| Formula | Space group | Method | Result |
|---|---|---|---|
| MoSi2O7 | #66 | ML-r2SCAN+U | hole mass 3.8 m_e |
| KLiZrCl6 | #163 | ML-r2SCAN+rVV10 | hole mass 12.3 m_e |
| Cs12Y2P6At6Pt3 | #2 | ML-DFT (r2SCAN) | hole mass 5.5 m_e |
| PbS2 | #58 | ML-r2SCAN+rVV10 | hole mass 0.38 m_e |
| Ac3PuO7 | Cmcm | ML-DFT (r2SCAN) | hole mass 6.7 m_e |
| Sr2OI2 | Ibam | ML-r2SCAN, averaged at 300 K, over all directions | mean hole mass 1.64 mₑ |
| Na2AcTcN4 | #31 | ML-DFT (r2SCAN) | hole mass 3.5 m_e |
| BaSr3Ti4O12 | #229 | ML-r2SCAN+rVV10 | hole mass 1.92 m_e |
| KLu2LiS4 | #63 | ML-DFT (r2SCAN) | hole mass 0.95 m_e |
| Rb2Fr2CdP2 | #166 | ML-r2SCAN+rVV10 | hole mass 1.43 m_e |
| Rb2Na2ThSe4 | C2/m | ML-r2SCAN+rVV10 | hole mass 2.05 m_e |
| Cs4NaLiNb2S8 | #2 | ML-r2SCAN+rVV10 | hole mass 5.4 m_e |